According to ML-HSE06, interstitial H in ZnO2 (space group Pa-3) (remark: further charges may be stable) has a transition level above valence band (0/-1) of 0.8 eV. At the ML-r²SCAN with HSE06 band edges level, N on O's site in RbGaO2 (space group R-3m) (remark: further charges may be stable) shows a transition level above valence band (0/-1) of 2.2 eV. According to ML-HSE06, O vacancy in Rb3(CO3)F (space group Pm) (remark: further charges may be stable) has a transition level above valence band (0/-1) of 5.6 eV. At the ML-HSE06 level, an As substitutional on Se in InGeSe (space group R3̄m) (remark: further charges may be stable) shows a transition level above valence band (0/-1) of 0.0 eV. At the ML-r²SCAN with HSE06 band edges level, a B substitutional on C in C₄H₁₂N₆ (space group P2₁/c) (remark: further charges may be stable) shows a transition level above valence band (0/-1) of 2.3 eV. At the ML-r²SCAN with HSE06 band edges level, a N substitutional on O in Rb₂Bi₂(SeO₃)₃F₂ (space group Cm) (remark: further charges may be stable) shows a transition level above valence band (0/-1) of 1.5 eV. At the ML-HSE06 level, a missing La atom in SrLa₂Te₄ (space group Imma) (remark: further charges may be stable) shows a transition level above valence band (0/-1) of 0.5 eV. According to ML-r²SCAN with HSE06 band edges, a missing Sb atom in AgSb₂PS₄ (space group I4̄2m) (remark: further charges may be stable) has a transition level above valence band (0/-1) of 0.4 eV. According to ML-r²SCAN with HSE06 band edges, Al on Ti's site in LaTiClF6 (space group P21/m) (remark: further charges may be stable) has a transition level above valence band (0/-1) of 2.0 eV. At the ML-r²SCAN+rVV10 with HSE06 band edges level, C on As's site in As2O3 (space group P-1) (remark: further charges may be stable) shows a transition level above valence band (0/-1) of 1.6 eV. According to ML-HSE06, a missing Zn atom in Cd₂ZnSe₃ (space group Cmc2₁) (remark: further charges may be stable) has a transition level above valence band (0/-1) of 0.7 eV. At the ML-r²SCAN with HSE06 band edges level, a missing N atom in YBeSiSbN₄ (space group Cc) (remark: further charges may be stable) shows a transition level above valence band (0/-1) of 2.6 eV. At the ML-r²SCAN with HSE06 band edges level, a Ti substitutional on Ta in NaTaF₆ (sodium hexafluorotantalate) (space group R3̄) (remark: further charges may be stable) shows a transition level above valence band (0/-1) of 3.4 eV. According to ML-DD-RSH-CAM, Al on Zr's site in Zr2SeS3 (space group C2/m) (remark: further charges may be stable) has a transition level above valence band (0/-1) of 0.2 eV. According to ML-r²SCAN with HSE06 band edges, N on Se's site in ZnPdSe2 (space group P42/mmc) (remark: further charges may be stable) has a transition level above valence band (0/-1) of 0.3 eV. According to ML-DD-RSH-CAM, a Mn substitutional on Al in ordered In₀.₇₅Al₀.₂₅Sb (space group P4̄3m) (remark: further charges may be stable) has a transition level above valence band (0/-1) of 0.1 eV.